face-centered cubic Pb (100) on a tetragonal Pt2Si (101) substrate by ML-r²SCAN+rVV10 (remark: this method failed a lab check) -> separation work 1.87 J m⁻²